compound, space group, case, theory, remark, result
"film of trigonal MgBe2N2(10-11) on cubic Ge(110), lattice match 2", -, -, ML-r²SCAN+rVV10, this method failed a lab check, work of separation (WoS) 0.43 J m-2
cobalt tantalum telluride CoTaTe2, "P21/c, no. 14", -, ML-r²SCAN+rVV10, -, formation energy -0.31 eV/atom
barium ruthenium fluoride BaRuF6, "P-1, no. 2", "(01-1) surface plane, from the bulk band edges", ML-HSE06, -, ionisation energy 8.12 eV
InAlSSe, "P-6m2, no. 187", -, ML-r²SCAN, -, predicted band gap Eg 1.22 eV